Machine-learning estimates, not calculations

According to ML-predicted HSE06 hybrid DFT, Na on Hf's site next to interstitial K in HfSiO4 (space group I41/amd) (remark: shallow levels aren't counted) has a charge-state transition level (0/2−) referenced to the VBM of 1.32 eV.